Output of a DFT surrogate for possibly hypothetical materials (not first-principles results):

a film of La2O3 (0001) [P-3m1] on Se (10-10) [P3_121] was studied in ML-r2SCAN+rVV10 (remark: this method failed a lab check), where its work per unit area to separate the interface into two free surfaces equals 0.38 J/m^2.

Within ML-r2SCAN+rVV10, a film of BeSiN2 (010) [Pna2_1] on SnO2 (100) [P4_2/mnm] (remark: this method failed a lab check) is found to have a work per unit area to separate the interface into two free surfaces of 2.15 J/m^2.

Within ML-r2SCAN+rVV10, a film of Ga (100) [Cmce] on GeS (001) [Pnma] (remark: this method failed a lab check) is found to have a work per unit area to separate the interface into two free surfaces of 0.54 J/m^2.

Within ML-r2SCAN+rVV10, a film of K2Se3 (010) [Cmc2_1] on Cu3Au (111) [Pm-3m] (remark: this method failed a lab check) is found to have a work per unit area to separate the interface into two free surfaces of 1.12 J/m^2.

Within ML-r2SCAN+rVV10, a film of TaSb2 (10-1) [C2/m] on FeAl6 (100) [Cmcm] (remark: this method failed a lab check) is found to have a work per unit area to separate the interface into two free surfaces of 1.45 J/m^2.

Within ML-r2SCAN+rVV10, P63/mmc Mg(0001) on P-4m2 CdZnTe2(100) [zincblende (110)] (remark: this method failed a lab check) is found to have a work per unit area to separate the interface into two free surfaces of 0.61 J/m^2.

Within ML-r2SCAN+rVV10, P-43m Cu3VSe4(110) on P-31m CaSb2O6(10-12) (remark: this method failed a lab check) is found to have a work per unit area to separate the interface into two free surfaces of 0.79 J/m^2.

Within ML-r2SCAN+rVV10, a film of LiPd (10-10) [P-6m2] on LiNbO2 (0001) [P6_3/mmc] (remark: this method failed a lab check) is found to have a work per unit area to separate the interface into two free surfaces of 1.22 J/m^2.